# A fitted model's guesses for materials that may not exist

1. Ga₃Se₂S (C2/m): ML-r²SCAN (remark: without LO-TO splitting) ω_max(Γ) 347 1/cm
2. SnGa₇Sb₈S₈ (Pca2₁): ML-r²SCAN (remark: without LO-TO splitting) ω_max(Γ) 352 1/cm
3. Ag₃Y₂LaF₁₂ (P6̄): ML-r²SCAN (remark: without LO-TO splitting) ω_max(Γ) 445 1/cm
4. BaAlF5 (C2/c): ML-r²SCAN (remark: without LO-TO splitting) ω_max(Γ) 667 1/cm
5. CoK₂O₃ (Cmme): ML-r²SCAN (remark: without LO-TO splitting) ω_max(Γ) 737 1/cm
6. Ta₂Ba₂O₇ (Cmcm): ML-r2SCANh (remark: without LO-TO splitting) ω_max(Γ) 884 1/cm
7. RuPdTiZrO₇ (Cmmm): ML-r²SCAN (remark: without LO-TO splitting) ω_max(Γ) 751 1/cm
8. Ga₁₂Si₂₅As₁₈Rh₁₅ (Pnnm): ML-r2SCANh (remark: without LO-TO splitting) ω_max(Γ) 447 1/cm